Co5Be3GeSi (P4/nmm, no. 129) by ML-DFT-PBEsol → bulk modulus 229 GPa
MnCrAlB2 (Amm2) by ML-DFT-r2SCAN → bulk modulus 191 GPa